Bi (0001)/cubic perovskite-type KMgF3 (110); ML-r2SCAN+rVV10 with HSE06 band edges; electron barrier 3.6 eV
C10H11Br3O3 (space group P-1); ML-r2SCAN+rVV10; electron effective mass 6 m_e